Rough figures, taken from calculations and perturbed at random

InGaZnO4, mobile interstitial Li, q = +1, ordered crystalline | approximate r2SCAN | long-range migration barrier (along [0 1 0]) 0.11 eV
BN (space group P63/mmc), interstitially diffusing K in the +1 charge state, hexagonal | approximate r2SCAN | migration barrier (within the (0 0 1) plane) 0.04 eV
diamond cubic Si (space group Fd-3m), Si at an interstitial site and P substituting for Si side by side | approximate HSE06 (remark: the host may rearrange around P_Si–Si_i(+3); P_Si–Si_i(+1) has rearranged away from the named sites; at or just beyond a band edge in HSE06) | transition level above valence band (+3/+1) -0.51 eV
molybdenite (MoS2) (space group P63/mmc), Cl at a site normally held by S as a nearest neighbour of the Ti-on-Mo substitution | approximate HSE06 | neutral binding energy 1.54 eV
C (space group Fd-3m), nearest-neighbour configuration of a single As atom replacing C and the Si_C substitutional defect | approximate HSE06 | binding energy when E_F lies at the conduction band's bottom -0.61 eV
Y2O3 (space group Ia-3), vacancy-assisted Ge on Y sites (with V_Y) in the -2 charge state, bixbyite | approximate HSE06 | kinetic barrier to long-range diffusion (in all three dimensions) 2.28 eV
wurtzite AlN (space group P63mc), B on Al's site next to O on N's site | approximate HSE06 | pair binding energy for a Fermi level at mid-gap 0.79 eV
4H-SiC (space group P63mc), nearest-neighbour pair of Mg substituting for Si and Mg at a site normally held by Si | approximate HSE06 (remark: Mg_Si–Mg_Si can rearrange into a lower defect) | Fermi-level-dependent binding energy at the valence band's top -0.25 eV
alpha-Al2O3 (space group R-3c), Ge on Al's site | approximate HSE06 (remark: some electrons of Ge_Al(-3) may be the host's own) | E(-1/-3) − E_VBM 7.73 eV
zircon (ZrSiO4), complex of the O vacancy and a vacant O site | approximate HSE06 | binding energy (positive if they attract) (between neutral defects) 0.55 eV
α-quartz SiO2, Ga-on-Si substitution in the first coordination shell of one Cu atom in an interstitial position | approximate HSE06 | reaction energy gain for Ga_Si(-1) + Cu_i(+1) → Ga_Si–Cu_i(0) 1.69 eV
Hf0.5Zr0.5O2 in hafnia's polar orthorhombic form, with Hf and Zr in alternate (001) planes, Y on the Hf site beside Ta in place of one Hf atom | approximate HSE06 | 0/-1 ionization level above the VBM 4.45 eV